ML estimates for materials that may not exist (not calculations).

Q: What does ML-DFT (r2SCAN) give for a (110)-oriented MgReGeO2N2 surface [No. 115]?
A: The ionization potential (IP) is 4.4 eV.